All values below are estimates from a machine-learned model of what the named method would give, not calculations or measurements. Some random noise has been added.

Method: estimated HSE06 hybrid DFT; property: pair stabilization energy (energy saved by combining two neutral defects into a neutral complex); structure: phosphorus substituting for S directly beside a single vanadium adatom in 1L tungsten disulfide; value: about 2.70 eV.
The complex binding energy (positive = bound) for neutral pair from neutral constituents obtained with estimated HSE06 hybrid DFT for the tungsten–hydrogen complex (W_i–H_i) in cassiterite (SnO2) is 0.19 eV.
The estimated HSE06 hybrid DFT functional places the binding energy (isolated defects minus complex) for neutral pair from neutral constituents for the Ti_i–v_O pair in bromellite (beryllium monoxide) at 2.3 eV.
With estimated HSE06 hybrid DFT, the complex binding energy (energy released on pairing) for neutral defects for the S–As complex (S(i)–As(Ca)) in cubic CaF2 is 5.46 eV.
Note that the estimated HSE06 hybrid DFT complex binding energy (neutral defects, energy cost of separating the pair) for Cl in an interstitial position complexed with a Ta-on-B substitution (Cl_{i}–Ta_{B}) in h-BN (P63/mmc) is about 4.79 eV.
The value we adopt for the estimated HSE06 hybrid DFT association energy for neutral defects (energy released on pairing) of a Br–Mo defect pair (Br_O–Mo_i) in tetragonal SnO is -0.08 eV.
At the estimated HSE06 hybrid DFT level, the complex binding energy for neutral pair from neutral constituents (energy released on pairing) for a chlorine interstitial next to a substitutional molybdenum impurity at the aluminum site in θ-Al2O3 is about 2.84 eV.
The binding energy (positive if they attract) (between neutral defects) for a vacancy–indium defect pair (V_{O}–In_{La}) in hexagonal La₂O₃ (P3̄m1), according to estimated HSE06 hybrid DFT, is about 0.8 eV.
We consider the (Zn_i–Ti_Cu) defect complex in Cu2O (Pn-3m), for which the estimated HSE06 hybrid DFT E_bind for neutral pair from neutral constituents (energy released on pairing) is 2.6 eV.
For a hydrogen-on-oxygen substitution next to a scandium interstitial in rutile GeO2, the estimated HSE06 hybrid DFT pairing energy (energy cost of separating the pair) for neutral defects is 0.90 eV.
Method: estimated HSE06 hybrid DFT; property: association energy (isolated defects minus complex) for neutral defects; structure: an oxygen monovacancy paired with an interstitial vanadium atom in rutile (TiO2); value: -0.6 eV.
